Surrogate-model predictions

When Na (100) [Im-3m] with an Ir (100) [Fm-3m] overlayer is calculated with ML-estimated r2SCAN+rVV10, the work of separation is 2.04 J/m². We ran ML-estimated r2SCAN+rVV10 on BiGaO3 (001) [Pcca] with a ZrB12 (100) [Fm-3m] overlayer (remark: this method failed a lab check: work of separation) and found that its work of separation is 1.87 J/m².